# Estimates from a network trained on simulations for known or invented materials (not calculations)

Fd-3m NdMg2(100)/Fd-3m YPt2(100) junction, coincidence cell 2
functional: ML-r²SCAN+rVV10
remark: this method failed a lab check
work of separation: 2.95 J/m²

P-3m1 Co2AlSi2(01-11) on Pna21 CdP2(100)
functional: ML-r²SCAN+rVV10
remark: this method failed a lab check
work of separation: 1.27 J/m²